Values estimated by a neural network for real and hypothetical materials.

Within ML-r2SCAN meta-GGA, Ga2Ir2Y3 (space group Pbcm, #57) is found to have an elastic constant (C11) of 158 GPa. Within ML-r2SCAN+U, ScMnCoO6 (space group P42nm) is found to have an electron mass (in the ab plane) of 2.8 m_e. In3NaSb2Te2 (space group P-4m2, #115) was studied in ML-r2SCAN+rVV10, where its Debye temperature of the mean phonon frequency equals 216 K. C2Ca2Cu3Sr4 (space group I4/mmm, #139) was studied in ML-r2SCAN+rVV10, where its interband ε2 (1 eV) equals 16. Within ML-r2SCAN meta-GGA, YRh2Si2 (space group I4/mmm) is found to have a resistivity times mean free path of 15 ×10⁻¹⁶ Ω m². Within ML-r2SCAN meta-GGA, cobalt-iron-tantalum-boron metallic glass (46 at.% Co, 29 at.% Fe, 8 at.% Ta and 17 at.% B) (remark: a learned potential made the glass) is found to have a mean coordination of 12. CaMg2MnS4 (space group I4/mmm, #139) was studied in ML-r2SCAN+rVV10 shifted to the HSE06 gap, where its refractive index at 589 nm (along c) equals 2.4. BaPdSi2Sn (space group I4mm, #107) was studied in ML-r2SCAN meta-GGA, where its unscreened plasma energy of free electrons equals 4.9 eV. N14Sb6Se4 (space group C2/c, #15) was studied in ML-r2SCAN+rVV10, where its hole density of states mass equals 2.8 m_e. CuNb3O24P6 (space group R3, #146) was studied in ML-r2SCAN+U, where its log moment slope with log volume equals 0.0. ZrNiRhMn (space group P4/mmm) was studied in ML-r2SCAN meta-GGA, where its interband ε2 (1.25 eV) equals 23. an YPd3(110)/Cu(100) junction was studied in ML-r2SCAN+rVV10, where its shortest distance across equals 2.5 Å.